Approximate values from a learned model for real and hypothetical materials (not calculations).

formula	space group	functional	mean electron effective mass [electron masses]
Ca₃PtP₂	Pnma, No. 62	ML-r2SCAN+rVV10	0.79
C₁₂H₁₀B₂N₂O₂	P1̄, No. 2	ML-r2SCAN+rVV10	4.0